Estimated by a model fitted to DFT

A gallium dopant on a beryllium site neighboring a silicon dopant on a beryllium site in wurtzite BeO (space group P63mc) was studied in ML-estimated HSE, where its binding energy (positive means attraction) for Fermi level at the conduction band minimum equals -0.99 eV. Cr migration by the interstitial mechanism in Al2O3 (space group R-3c) (corundum, charge +1) was studied in ML-HSE, where its migration barrier equals 3.23 eV. Within ML-HSE, a fluorine dopant on a nitrogen site neighboring a fluorine interstitial defect in hexagonal BN is found to have a binding energy (positive means attraction) for F_N^{×} + F_i′ → (F_N–F_i)′ of 1.72 eV. A cadmium dopant on a hafnium site neighboring a strontium dopant on a hafnium site in monoclinic HfO2 was studied in ML-estimated HSE (remark: shallow levels aren't counted), where its (−2/−1) level relative to the valence band maximum equals 1.16 eV. A lutetium dopant on a gallium site neighboring a titanium dopant on a gallium site in zinc-blende GaAs was studied in estimated HSE, where its binding energy (positive means attraction) for Lu_Ga^{×} + Ti_Ga^{×} → (Lu_Ga–Ti_Ga)^{×} equals 0.06 eV. Fe migration by the vacancy mechanism in SiC (space group P63mc) (4H, on Si's site, paired with a vacancy of Si, charge 0) was studied in estimated HSE, where its migration barrier equals 5.07 eV. Within ML-estimated HSE, a lithium dopant on a gallium site neighboring an yttrium dopant on a gallium site in wurtzite GaN (space group P63mc) is found to have a binding energy (positive means attraction) for Li_Ga′ + Y_Ga^{×} → (Li_Ga–Y_Ga)′ of 0.24 eV. A vacancy of Zn next to interstitial F in ZnTe (space group F-43m) was studied in surrogate HSE, where its binding energy (positive means attraction) for Fermi level at the valence band maximum equals 0.81 eV. Within estimated HSE, As on N's site next to Sc on Al's site in wurtzite AlN (space group P63mc) is found to have a binding energy (positive means attraction) for Fermi level at the valence band maximum of 0.66 eV. Within estimated HSE, platinum hopping between interstitial positions in β-Si3N4 (q = +1) is found to have a migration barrier of 0.48 eV. Within surrogate HSE, a hydrogen interstitial defect neighboring a nitrogen interstitial defect in zinc-blende InP (space group F-43m) is found to have a binding energy (positive means attraction) for H_i^{•} + N_i′ → (H_i–N_i)^{×} of 1.89 eV. A fluorine dopant on an oxygen site neighboring a magnesium dopant on a silicon site in zircon-type HfSiO4 was studied in ML-predicted HSE, where its binding energy (positive means attraction) for F_O^{•} + Mg_Si′ → (F_O–Mg_Si)^{×} equals 1.55 eV. A single vacancy neighboring a beryllium interstitial defect in diamond-cubic Ge (space group Fd-3m) was studied in surrogate HSE, where its binding energy (positive means attraction) for V_Ge′′ + Be_i^{••} → (V_Ge–Be_i)^{×} equals 2.32 eV. Within estimated HSE, a germanium dopant on a molybdenum site neighboring an oxygen dopant on a sulfur site in 2H-MoS2 (space group P63/mmc) (remark: shallow levels aren't counted) is found to have a (−2/−1) level relative to the valence band maximum of 0.76 eV. A rhenium dopant on an indium site neighboring a hydrogen interstitial defect in InGaZnO4 (space group P2/m) (chemically ordered alloy) was studied in estimated HSE (remark: shallow levels aren't counted), where its (+4/+5) level relative to the valence band maximum equals 0.99 eV. Within surrogate HSE, a calcium dopant on a tin site neighboring a hydrogen interstitial defect in cassiterite (SnO2) is found to have a binding energy (positive means attraction) for Fermi level at the valence band maximum of 0.44 eV. W on Ti's site next to interstitial Fe in rutile TiO2 (space group P42/mnm) was studied in estimated HSE (remark: shallow levels aren't counted), where its (0/+1) level relative to the valence band maximum equals 3.12 eV. Within ML-predicted HSE, fluorine hopping between interstitial positions in zinc-blende ZnSe (q = +1) is found to have a migration barrier of 1.41 eV. Within estimated HSE, an arsenic dopant on an antimony site neighboring a selenium dopant on an antimony site in zinc-blende GaSb is found to have a binding energy (positive means attraction) for neutral defects of 0.01 eV. A silver dopant on a tungsten site neighboring a chlorine dopant on a sulfur site in 2H-WS2 was studied in ML-HSE, where its binding energy (positive means attraction) for Fermi level in the middle of the gap equals 1.65 eV. An arsenic substitutional neighboring a rhenium substitutional in diamond cubic Si was studied in estimated HSE, where its binding energy (positive means attraction) for As_Si^{•} + Re_Si^{×} → (As_Si–Re_Si)^{•} equals 0.41 eV. A zinc-site vacancy neighboring a nickel interstitial defect in B4 ZnO was studied in ML-estimated HSE (remark: shallow levels aren't counted), where its (0/+1) level relative to the valence band maximum equals 0.43 eV. Within ML-HSE, a selenium dopant on an oxygen site neighboring a copper interstitial defect in bixbyite In2O3 is found to have a binding energy (positive means attraction) for Se_O^{×} + Cu_i^{••} → (Se_O–Cu_i)^{••} of 0.33 eV. A bromine dopant on a germanium site neighboring a tin dopant on a germanium site in zinc-blende Si0.5Ge0.5 (space group F-43m) (chemically ordered alloy) was studied in ML-HSE (remark: shallow levels aren't counted), where its (+1/+2) level relative to the valence band maximum equals 0.32 eV. Within estimated HSE, a tantalum dopant on a germanium site neighboring a nickel interstitial defect in hexagonal GeO2 (remark: shallow levels aren't counted) is found to have a (0/+1) level relative to the valence band maximum of 4.88 eV. C migration by the vacancy mechanism in Y3Al5O12 (space group Ia-3d) (garnet, on O's site, paired with a vacancy of O, charge -2) was studied in ML-estimated r²SCAN, where its migration barrier equals 3.58 eV. A beryllium dopant on a lanthanum site neighboring a fluorine dopant on an oxygen site in hexagonal La2O3 (space group P-3m1) was studied in ML-HSE (remark: shallow levels aren't counted), where its (−2/0) level relative to the valence band maximum equals 4.9 eV. Germanium hopping between interstitial positions in zircon-type ZrSiO4 (q = 0) was studied in ML-r²SCAN, where its migration barrier equals 0.41 eV. A beryllium substitutional neighboring a sodium interstitial defect in C (space group Fd-3m) was studied in surrogate HSE, where its binding energy (positive means attraction) for Be_C′ + Na_i^{•} → (Be_C–Na_i)^{×} equals 2.31 eV. Boron hopping between interstitial positions in orthorhombic Si2N2O (q = +1) was studied in ML-r²SCAN, where its migration barrier equals 1.36 eV. Within ML-estimated HSE, a calcium dopant on a silicon site neighboring a tellurium dopant on an oxygen site in α-quartz SiO2 (space group P3221) is found to have a binding energy (positive means attraction) for Ca_Si^{•} + Te_O^{••} → (Ca_Si–Te_O)^{•••} of 6.22 eV. Mg on W's site next to Ta on W's site in 2H-WSe2 (space group P63/mmc) was studied in ML-predicted HSE, where its binding energy (positive means attraction) for Mg_W′ + Ta_W′ → (Mg_W–Ta_W)′′ equals -0.26 eV.